Estimated by a model fitted to DFT

At the ML-predicted r2SCAN+rVV10 level, cubic Au(110) on a cubic YN(100) substrate (remark: this method failed a lab check: work of separation) shows an interface separation energy of 1.44 J/m2.
According to ML-predicted r2SCAN+rVV10, tetragonal InGaAs₂(100) [zincblende (110)] on a trigonal Ba₃MgNb₂O₉(112̄0) substrate has an interface separation energy of 0.99 J/m2.
At the ML-predicted r2SCAN+rVV10 level, the La(111)/C49-type TiSi₂(001) interface (remark: this method has passed no lab check, and failed one on pairs that react) shows a work of interfacial separation per unit area of 2.61 J/m2.
At the ML-predicted r2SCAN+rVV10 level, orthorhombic Pd₃Te₂(010) on a tetragonal Zn₃P₂(100) substrate (remark: this method failed a lab check: work of separation) shows an interface separation energy of 1.48 J/m2.
At the ML-predicted r2SCAN+rVV10 level, I41/a ZrGeO4(103) on P-3m1 SrMg2Sb2(10-11) shows an interface separation energy of 2.07 J/m2.
According to ML-predicted r2SCAN+rVV10, rhombohedral NiS(112̄0) on a hexagonal NbN(101̄1) substrate has an interface separation energy of 2.8 J/m2.
According to ML-predicted r2SCAN+rVV10, P42/mnm RuO2(100) on I4/mcm Ta2B(211) has an interface separation energy of 4.77 J/m2.
According to ML-predicted r2SCAN+rVV10, Ir(001) on VSi2(11−21) (C40 structure) (remark: this method has passed no lab check, and failed one on pairs that react) has a work of interfacial separation per unit area of 5.13 J/m2.
At the ML-predicted r2SCAN+rVV10 level, orthorhombic CaNb₂O₆(010) on a cubic KI(100) substrate shows an interface separation energy of 0.44 J/m2.
At the ML-predicted r2SCAN+rVV10 level, I41md NbP(103) on P6/mmm YSi2(10-11) shows an interface separation energy of 1.86 J/m2.
At the ML-predicted r2SCAN+rVV10 level, cubic LaSn₃(111) on a cubic VN(100) substrate shows an interface separation energy of 1.11 J/m2.
According to ML-predicted r2SCAN+rVV10, R-3c Ni3C(01-12) on I4/mcm Mo5Ge3(110) has an interface separation energy of 4.17 J/m2.
According to ML-predicted r2SCAN+rVV10, tetragonal Cr₅B₃(101) on a tetragonal NbIr(110) substrate has an interface separation energy of 5.8 J/m2.
At the ML-predicted r2SCAN+rVV10 level, cubic Ni₃Si(100) on a cubic ZrC(100) substrate shows an interface separation energy of 3.63 J/m2.
At the ML-predicted r2SCAN+rVV10 level, trigonal ThCu₂P₂(101̄1) on a rhombohedral Tl₂O(0001) substrate shows an interface separation energy of 0.59 J/m2.
According to ML-predicted r2SCAN+rVV10, cubic PrCd(111) on a tetragonal SrTiN₂(001) substrate (remark: this method failed a lab check: work of separation) has an interface separation energy of 1.24 J/m2.